Machine-learning estimates, not calculations

crystal; functional; remark; work of interfacial separation [J/m²]
Pm-3m ZrRu(110) on Pnma NdScO3(100); ML-estimated r²SCAN+rVV10; this method failed a lab check: work of separation; 2.33
Cs₂ZrCl₆ (110) on a SrF₂ (110) substrate; ML-estimated r²SCAN+rVV10; -; 0.23
Nb₃Sn (100) on a Pt₂Si (100) substrate; ML-estimated r²SCAN+rVV10; -; 3.81
Pnma ZrGe(001) on Pm-3m VIr3(110); ML-estimated r²SCAN+rVV10; -; 3.98